Machine-learning estimates, not calculations

* HfO2 (Pca21), As on Hf's site next to interstitial Cu: surrogate HSE06 pair binding energy (As_Hf(-1) + Cu_i(+1) → As_Hf–Cu_i(0)) 1 eV
* rutile TiO2, nearest-neighbour configuration of an interstitial H atom and Na substituting for Ti: ML-estimated HSE06 binding energy in the neutral charge state 3.24 eV
* wurtzite AlN, Hf on Al's site next to P on Al's site: ML-estimated HSE06 energy lowering upon pairing, Hf_Al(+1) + P_Al(0) → Hf_Al–P_Al(+1) 0.85 eV
* hexagonal La2O3 (P-3m1), Ca on the La sublattice adjacent to Ga on the La sublattice: surrogate HSE06 stabilization energy of the pair in Ca_La(-1) + Ga_La(0) → Ca_La–Ga_La(-1) 0.14 eV
* rutile SnO2, complex of Li in place of one Sn atom and a V_O vacancy: surrogate HSE06 complex binding energy for total charge 0 2.88 eV
* 3C-SiC, S_C substitutional defect as a nearest neighbour of the Be interstitial: ML-predicted HSE06 fixed-charge binding energy (q = +1) 0.24 eV
* β-Si3N4, B_Si substitution next to a Se atom occupying a N site: estimated HSE06 complex binding energy with E_F at mid-gap 1.69 eV
* wurtzite GaN (P63mc), O on the N sublattice and W on the Ga sublattice on neighbouring sites: ML-HSE06 association energy for O_N(+1) + W_Ga(+3) → O_N–W_Ga(+4) -2.09 eV
* germanium, P on Ge's site next to interstitial Co: surrogate HSE06 binding energy (positive if they attract) (P_Ge(+1) + Co_i(+1) + 2 e⁻ → P_Ge–Co_i(0)) -0.11 eV
* β-Ga2O3, nearest-neighbour configuration of the Mo_Ga substitutional defect and Al at a site normally held by Ga: estimated HSE06 binding energy of the neutral pair -0.01 eV
* MgO (Fm-3m), Se in place of one O atom paired with a H interstitial: ML-predicted HSE06 charge-conserving binding energy for Se_O(+2) + H_i(+1) → Se_O–H_i(+3) -0.46 eV
* baddeleyite (ZrO2), C-on-O substitution directly beside one Co atom in an interstitial position: ML-estimated HSE06 binding energy of the pair in charge state +7 -0.69 eV
* zinc-blende GaSb (F-43m), La on Ga's site next to Si on Ga's site: surrogate HSE06 stabilization energy of the pair in La_Ga(0) + Si_Ga(+1) → La_Ga–Si_Ga(+1) 0.12 eV
* cubic diamond (C), one Co atom in an interstitial position adjacent to a single H interstitial: ML-predicted HSE06 charge-conserving binding energy for Co_i(+1) + H_i(0) → Co_i–H_i(+1) 0.78 eV
* cubic GaAs, O_i defect and In substituting for Ga on neighbouring sites: ML-HSE06 Fermi-level-dependent binding energy at the conduction band's bottom -0.05 eV
* argutite (GeO2), complex of Ca in place of one Ge atom and Ga in place of one Ge atom: estimated HSE06 E_B (neutral) 0.9 eV
* HfZrO4 (Pc), substitutional Ta on the Zr sublattice paired with a vacant O site, an ordered alloy: ML-HSE06 binding energy (positive if they attract) (Ta_Zr(+1) + v_O(0) → Ta_Zr–v_O(+1)) 0.4 eV
* quartz (SiO2) (P3221), Ca on Si's site next to Ge on Si's site: estimated HSE06 reaction energy gain for Ca_Si(+1) + Ge_Si(0) → Ca_Si–Ge_Si(+1) 0.39 eV
* theta-Al2O3, P_O-Be_i complex: ML-estimated HSE06 fixed-charge binding energy (q = -1) 0.52 eV
* SiGe, ordered as zinc blende (the real alloy is random), B on Si's site next to N on Si's site: ML-estimated HSE06 complex binding energy for total charge 0 0.3 eV
* 2H-WS2 (P63/mmc), nearest-neighbour pair of one Zn atom in place of a host W atom and one Ti atom in place of a host W atom: estimated HSE06 stabilization energy of the pair in Ti_W(-1) + Zn_W(-1) → Ti_W–Zn_W(-2) 0.09 eV
* zinc-blende BAs, Ca on B's site next to interstitial H: ML-HSE06 complex binding energy, Ca_B(-1) + H_i(-1) → Ca_B–H_i(-2) -0.22 eV
* zinc-blende InP, B_In-Ta_In pair: estimated HSE06 charge-neutral pair binding energy 0.06 eV
* Si, complex formed by an interstitial manganese atom and an interstitial vanadium atom: surrogate HSE06 hybrid DFT binding energy (positive if they attract) (Mn_i(0) + vanadium_i(0) → Mn_i–vanadium_i(0)) 1.29 eV
* cubic In2O3, Mo on In's site next to P on In's site: surrogate HSE06 neutral complex dissociation energy 0.44 eV
* 2H-MoS2 (P63/mmc), substitutional B on the Mo site next to a single Ta atom replacing Mo: estimated HSE06 binding energy at E_F = mid-gap -0.35 eV